According to ML-r2SCAN+rVV10 shifted to the HSE06 gap, CuBaNpSe3 [Cmcm] has a real part of the refractive index for E ∥ c at 589 nm of 3.02.
At the ML-r2SCAN shifted to the HSE06 gap level, C13H21BrMgO [P-1, #2] shows a real part of the refractive index for E ∥ c at 589 nm of 1.67.
At the ML-r2SCAN shifted to the HSE06 gap level, Ba7Sb2Ir4S12O10 [P-1, #2] shows a real part of the refractive index for E ∥ c at 589 nm of 2.67.
At the ML-r2SCAN shifted to the HSE06 gap level, MgLi2SiS4 [I-42m, #121] shows a real part of the refractive index for E ∥ c at 589 nm of 2.09.